Values estimated by a neural network for real and hypothetical materials (not simulated directly):

Within ML-r²SCAN+rVV10, TiN(001) on V-ended SrVO3(001) (cubic perovskite structure) (remark: this method failed a lab check) is found to have a W_sep of 2.07 J m-2.
The neutral point defect V_Zr in ZrNiGa [Pnma] (Zr-rich) was studied in ML-r2SCAN meta-GGA, where its energy of formation equals 3.52 eV.
A (10-10) slab of Fe7Ni2 [P-3m1] was studied in ML-r2SCAN meta-GGA, where its work function equals 4.20 eV.
A dilute Y solute in Co [Fm-3m] was studied in ML-r2SCAN meta-GGA, where its solution energy relative to the elemental solute equals 1.85 eV.
Cu2MgO2 [I41/amd] was studied in ML-r2SCAN meta-GGA, where its ΔHf equals -1.37 eV per atom.
Within ML-HSE06 hybrid DFT, Sr3Ga2Sb4 [C2/m] is found to have an estimated Eg of 0.00 eV.
A (001) slab of TiPdCu2 [Pmmn] was studied in ML-r2SCAN meta-GGA, where its work function equals 4.59 eV.
PbY2SiTe4 [Cm] was studied in ML-r²SCAN+rVV10, where its average LTC at 300 K excluding isotope scattering, from r2SCAN Boltzmann transport calculations equals 1.29 W/mK.
Within ML-r2SCAN meta-GGA, amorphous Y45Si38Zr17 oxide (remark: a learned potential made the glass) is found to have a low-frequency dielectric constant of 13.2.
Within ML-HSE06 + SOC, Al0.8125Ga0.1875As0.875Sb0.125/InAlAs (In fraction 0.8125), pseudomorphic on Ge(110) (remark: this method failed a lab check) is found to have a conduction band offset Ec(second layer) − Ec(first layer) of -0.46 eV.
non-crystalline Ga7Sb50Se30S13 was studied in an ML model of a learned potential, where its specific mass equals 5.28 g/cm³.
Within ML-r2SCAN meta-GGA, Ba6Hf9RhAu6 [Immm] is found to have an estimated Eg of 0.00 eV.
Within ML-r2SCAN meta-GGA, NbMoBC [Cmcm] is found to have a bulk modulus B of 318 GPa.
Within ML-r2SCAN meta-GGA, SrLa2F8 [C2/m] is found to have a hole effective mass mh* of 4.8 m_e.
Within ML-r²SCAN+rVV10, calcium selenide (100) on top of NdPdBi(110) (remark: this method failed a lab check) is found to have a W_sep of 0.79 J m-2.
Within ML-HSE06 + SOC, AlAsP (P fraction 0.9375)/Al0.625Ga0.375As0.6875Sb0.3125, pseudomorphic on InP(001) (remark: this method failed a lab check) is found to have a valence band offset Ev(first layer) − Ev(second layer) of -0.66 eV.